{"compound": "Fe₃BiH₉", "space_group": "No. 2", "method": "ML-r²SCAN+rVV10", "vibrational free energy (298 K) [meV/atom]": 141}
{"compound": "Mg₃La₄O₉", "space_group": "No. 155", "method": "ML-r2SCAN", "vibrational free energy (298 K) [meV/atom]": 23}
{"compound": "ScGaO3", "space_group": "Pcca", "method": "ML-r2SCAN", "vibrational free energy (298 K) [meV/atom]": 48}
{"compound": "Al₂SeS₂", "space_group": "No. 109", "method": "ML-r²SCAN+rVV10", "vibrational free energy (298 K) [meV/atom]": 9}